Machine-learning estimates, not calculations

{"formula": "Cu(001) coating on Al-terminated Nb₂AlC(0001) (211 MAX type)", "xc": "ML-estimated r2SCAN+rVV10", "remark": "this method has passed no lab check, and failed one on pairs that react", "work of separation [J/m²]": 3.7}
{"formula": "YSi₂(001) (I4₁/amd) on Nb₂GaC(0001) (P6₃/mmc)", "xc": "ML-estimated r2SCAN+rVV10", "work of separation [J/m²]": 4.3}
{"formula": "Pt(001) coating on B-terminated YB₂(0001) (aluminium diboride type)", "xc": "ML-estimated r2SCAN+rVV10", "remark": "this method has passed no lab check, and failed one on pairs that react", "work of separation [J/m²]": 5.3}
{"formula": "Fd-3m PrMg2(111) on Fm-3m KCl(100)", "xc": "ML-estimated r2SCAN+rVV10", "remark": "this method failed a lab check: work of separation", "work of separation [J/m²]": 0.3}
{"formula": "TeO₃(0001) (R3̄c) on Na₃P(0001) (P6₃/mmc)", "xc": "ML-estimated r2SCAN+rVV10", "work of separation [J/m²]": 2.9}
{"formula": "Os(0001) (P6₃/mmc) on ZrRh₃(100) (Pm3̄m)", "xc": "ML-estimated r2SCAN+rVV10", "work of separation [J/m²]": 5.1}
{"formula": "TaNi₂(110) (I4/mmm) on Ti₃SiC₂(0001) (P6₃/mmc)", "xc": "ML-estimated r2SCAN+rVV10", "work of separation [J/m²]": 4.6}
{"formula": "CuAu₃(111) (Pm3̄m) on YSi₂(001) (I4₁/amd)", "xc": "ML-estimated r2SCAN+rVV10", "work of separation [J/m²]": 2.3}
{"formula": "Fm-3m HfN(100) on P42/mnm CoF2(100)", "xc": "ML-estimated r2SCAN+rVV10", "remark": "this method failed a lab check: work of separation", "work of separation [J/m²]": 2.4}
{"formula": "Pt(001) coating on CoSi(110) (FeSi type)", "xc": "ML-estimated r2SCAN+rVV10", "remark": "this method has passed no lab check, and failed one on pairs that react", "work of separation [J/m²]": 4.2}
{"formula": "Ta₂C(011̄1) (P3̄m1) on LiRhO₂(101̄4) (R3̄m)", "xc": "ML-estimated r2SCAN+rVV10", "remark": "this method failed a lab check: work of separation", "work of separation [J/m²]": 4.2}
{"formula": "Pt₃Si(111̄) (C2/m) on BiVO₄(010) (Pbcn)", "xc": "ML-estimated r2SCAN+rVV10", "remark": "this method failed a lab check: work of separation", "work of separation [J/m²]": 1}
{"formula": "Ce(001) coating on TiO₂(110) (brookite structure)", "xc": "ML-estimated r2SCAN+rVV10", "remark": "this method failed a lab check: a work of adhesion's change between two substrates", "work of separation [J/m²]": 2.5}
{"formula": "CoSi(111) (P2₁3) on LiPd(0001) (P6̄m2)", "xc": "ML-estimated r2SCAN+rVV10", "work of separation [J/m²]": 3.1}
{"formula": "TaO₂(100) (P4₂/mnm) on Pd₂₀Te₇(112̄0) (R3̄)", "xc": "ML-estimated r2SCAN+rVV10", "work of separation [J/m²]": 0.7}
{"formula": "NbAs(101) (I4₁md) on InTe(110) (Fm3̄m)", "xc": "ML-estimated r2SCAN+rVV10", "work of separation [J/m²]": 1.9}
{"formula": "Mg(101̄0) (P6₃/mmc) on InGaN₂(100) (Pmc2₁) [wurtzite (11-20)]", "xc": "ML-estimated r2SCAN+rVV10", "remark": "this method failed a lab check: work of separation", "work of separation [J/m²]": 2.1}
{"formula": "Sr₂SnS₄(100) (Ama2) on CdS(110) (F4̄3m)", "xc": "ML-estimated r2SCAN+rVV10", "work of separation [J/m²]": 0.8}
{"formula": "GaF₃(011̄2) (R3̄c) on TlI(010) (Cmcm)", "xc": "ML-estimated r2SCAN+rVV10", "work of separation [J/m²]": 0.4}
{"formula": "SrMg(110) (Pm3̄m) on ThOTe(001) (P4/nmm)", "xc": "ML-estimated r2SCAN+rVV10", "remark": "this method failed a lab check: work of separation", "work of separation [J/m²]": 0.9}
{"formula": "Hf(101̄0) (P6₃/mmc) on PrN(100) (Fm3̄m)", "xc": "ML-estimated r2SCAN+rVV10", "remark": "this method failed a lab check: work of separation", "work of separation [J/m²]": 2.4}
{"formula": "NbC(100) (Fm3̄m) on TiTe₂(0001) (P3̄m1)", "xc": "ML-estimated r2SCAN+rVV10", "work of separation [J/m²]": 0.9}
{"formula": "Zr(0001) (P6₃/mmc) on AgYTe₂(101) (P4̄2₁m)", "xc": "ML-estimated r2SCAN+rVV10", "remark": "this method failed a lab check: work of separation", "work of separation [J/m²]": 1.9}
{"formula": "Fm-3m PbTe(100) on R-3m Ca2AsI(10-14)", "xc": "ML-estimated r2SCAN+rVV10", "work of separation [J/m²]": 0.9}